However they are worded, all statements below give machine-learned estimates of the named method's results, not calculations or measurements. Some random noise has been added.

Using estimated r2SCAN+rVV10, we find that the relaxed work of separation (impurity left on the energetically preferred surface) for Ir (001) on baddeleyite-structured ZrO2 (-111) with an amount of Cr equivalent to 1/4 ML where the two meet (remark: this method failed a lab check: a work of adhesion's change between two substrates) is about 2.1 J m-2.
Result for Al (111)/B-terminated TaB2 (0001) with 1/3 ML of N between film and substrate (remark: this method has passed no lab check, and failed one on pairs that react), estimated r2SCAN+rVV10 level, work of separation (relaxed, with the impurity staying on whichever surface gives the lower energy): 1.35 J m-2.
For interstitial Co next to interstitial Na in zinc-blende GaP (F-43m), the binding energy (positive if they attract) (between neutral defects) at the estimated HSE06 hybrid DFT level of theory is 0.96 eV.
The short answer is that the estimated r2SCAN+rVV10 work of separation (relaxed separated slabs minus the joined interface, per unit area, with the impurity on its preferred side) for an overlayer of Ni (111) on KTaO3 (110) with 11.2 Cl atoms per square nanometre at the buried interface (remark: this method failed a lab check: a work of adhesion's change between two substrates) is 0.59 J m-2.
The short answer is that the estimated HSE06 hybrid DFT attachment energy (one extra neutral interstitial joining a neutral cluster, positive if bound) for one Ta atom in an interstitial position held at the vacancy-centred SV cluster in Si-I is 3.00 eV.
